Crystal	Symmetry	System	Functional	Remark	Result
cubic SrSe(100) deposited on cubic NbIr3(100)	-	-	ML-r²SCAN+rVV10	this method failed a lab check	interface separation energy 1.73 J/m^2
orthorhombic MgYAuN	Cmcm, orthorhombic	-	ML-r²SCAN	-	ħω_p 4.06 eV
amorphous SiO2/HfO2 gate stack with 75% Pb–25% Sc oxide dipole layer	-	-	ML-r²SCAN	a learned potential made the glass; this method failed a lab check; the HfO2 is largely crystalline	threshold voltage shift ΔVth -0.758 V
orthorhombic Zr2AuB2	Cmmm, orthorhombic	-	ML-r²SCAN	-	ħω_p 4.48 eV
bilayer NiC2S2O6F6	-	-	ML-r²SCAN+rVV10	this method failed a lab check	separation work 0.151 J/m^2
orthorhombic Sr2Bi2O7	Imma, orthorhombic	fluorine on the oxygen site	ML-r²SCAN with HSE06 band edges	further charges may be stable	donor level (+1/0) above Ev 1.60 eV
cubic LaAlO3(110) on trigonal SrMg2N2(10-11)	-	-	ML-r²SCAN+rVV10 with HSE06 band edges	-	valence band step from SrMg2N2 to LaAlO3 -3.15 eV
interface between Hf2Si and ZnS(001)	-	-	ML-r²SCAN	-	specific interfacial energy 0.21 J/m^2